# Neural-network predictions (not first-principles results)

When CaPd(AsO₄)₂ [P3̄, no. 147] is calculated with ML-HSE06 hybrid DFT, the predicted Eg (with SOC) is 3.32 eV.
When PZT 50/50 [P1̄, no. 2] is calculated with ML-HSE06 hybrid DFT, the predicted Eg (with SOC) is 3.43 eV.